Machine-learning estimates, not calculations

Ge in Fd-3m, -1 state of Lu_Ge + V_Ge complex, diamond-cubic by ML-predicted HSE06 -> activation energy for migration 1.78 eV
Hf0.5Zr0.5O2 in hafnia's polar orthorhombic form, with Hf and Zr in alternate (001) planes, S_O-V_Hf pair by ML-HSE06 (remark: shallow levels aren't counted) -> transition level above valence band (+2/0) 2.27 eV
zinc-blende BAs, 1NN complex of Sr substituting for B with an interstitial F atom by ML-estimated HSE06 -> association energy for Sr_B(+1) + F_i(-1) → Sr_B–F_i(0) 1.54 eV
tungstenite (WS2) in P63/mmc, C on the S sublattice in the first coordination shell of P substituting for S by ML-estimated HSE06 (remark: shallow levels aren't counted) -> thermodynamic charge transition level (-1/-2) from the valence band 1.26 eV